Surrogate-model predictions

surrogate r2SCAN+rVV10 gives rhombohedral Al2O3(0001) on top of trigonal SrZn2P2(0001) a work of separation of 1.1 J/m².
surrogate r2SCAN+rVV10 gives I4/mcm Ni2B(211) on Fm-3m VN(100) a work of separation of 2.4 J/m².
surrogate r2SCAN+rVV10 predicts that orthorhombic Ru4Si3(001) on top of hexagonal YSi2(10-10) has a work of separation of 3.4 J/m².
surrogate r2SCAN+rVV10 predicts that P42/n Zr3Si(100) on P4/mmm FePt(001) has a work of separation of 4.5 J/m².
surrogate r2SCAN+rVV10 predicts that tetragonal TiSb2(101) on top of NaCl-type GdSb(100) has a work of separation of 1.4 J/m².
surrogate r2SCAN+rVV10 predicts that Im-3m Mo(110) on I-43m Pd16S7(110) has a work of separation of 4 J/m².
surrogate r2SCAN+rVV10 predicts that tetragonal PtS(101) on top of rhombohedral GeTe(11-20) has a work of separation of 0.9 J/m².
surrogate r2SCAN+rVV10 gives C49 HfGe2(010) on top of tetragonal Nb3Si2(111) a work of separation of 3.2 J/m².
surrogate r2SCAN+rVV10 predicts that cubic AgCl(100) on top of cubic CdSe(100) has a work of separation of 0.6 J/m².
surrogate r2SCAN+rVV10 predicts that the La(001)–rock salt-type TiC(001) interface (remark: this method has passed no lab check, and failed one on pairs that react) has a work of separation of 2.2 J/m².
surrogate r2SCAN+rVV10 predicts that tetragonal BiOBr(001) on top of cubic Si(100) has a work of separation of 0.3 J/m².
surrogate r2SCAN+rVV10 gives trigonal PtSe2(0001) on top of orthorhombic Y3TaO7(110) (remark: this method failed a lab check: work of separation) a work of separation of 0.5 J/m².
surrogate r2SCAN+rVV10 gives cubic Laves phase MgCu2(100) on top of rhombohedral Ga2O3(10-11) (remark: this method failed a lab check: work of separation) a work of separation of 2.7 J/m².
surrogate r2SCAN+rVV10 gives α-Ti3AlC2(0001) on top of orthorhombic Nb5B6(010) a work of separation of 3.8 J/m².
surrogate r2SCAN+rVV10 predicts that cubic YIr2(100) on top of orthorhombic Ge2ON2(110) (remark: this method failed a lab check: work of separation) has a work of separation of 3.7 J/m².
surrogate r2SCAN+rVV10 gives A15 Nb3Au(110) on top of cubic YZn(110) a work of separation of 3.4 J/m².
surrogate r2SCAN+rVV10 gives P63/mmc Ho(10-11) on Ibam Ba2ZnAs2(010) (remark: this method failed a lab check: work of separation) a work of separation of 1.1 J/m².
surrogate r2SCAN+rVV10 gives tetragonal Zr2Si(101) on top of orthorhombic AlGaN2(010) [wurtzite (10-10)] (remark: this method failed a lab check: work of separation) a work of separation of 2.8 J/m².
surrogate r2SCAN+rVV10 predicts that cubic CsPbCl3(100) on top of cubic ZnAl2O4(100) has a work of separation of 1.3 J/m².
surrogate r2SCAN+rVV10 gives Fm-3m Ag(111) on I4/mcm Ta2Si(112) a work of separation of 2.6 J/m².
surrogate r2SCAN+rVV10 gives tetragonal CuInS2(101) on top of tetragonal ZnCN2(110) a work of separation of 0.9 J/m².
surrogate r2SCAN+rVV10 predicts that the Sr(111)–FeSi-type RhSi(001) interface (remark: this method has passed no lab check, and failed one on pairs that react) has a work of separation of 2 J/m².
surrogate r2SCAN+rVV10 gives tetragonal TiAlN2(110) [rock salt (100)] on top of L12 Ni3Si(110) a work of separation of 3 J/m².
surrogate r2SCAN+rVV10 predicts that hexagonal close-packed Lu(0001) on top of cubic CuI(100) (remark: this method failed a lab check: work of separation) has a work of separation of 1.6 J/m².